Estimates, from a fitted model

Each compound, then its ML-estimated static dielectric constant ε(0)
Sr4GdN3O10: 10.5
K7Pd3F13: 5.2
NaLuH2GeO5: 8.4
Ba3LaSb3O12 (R-3): 16.5
Li3.12Ti0.1V0.9O4: 7.5
ZnGeSb2: 16.8
Sr4Si3Sb2O15: 11.0
MoH6: 7.8
BNbO3: 10.8
Ba1.92Nd0.04Ce0.04MgSi1.3Ge0.7O7: 8.9
Ca0.46Sm1.54CoO4 (#139): 24.3
Na2ZnF4: 7.0
Pb0.73Sn0.27Te: 442
Pb0.89Mg0.11TiO3: 95
PbZr0.8Ti0.2O3: 111
Y0.3Al0.7N: 15.3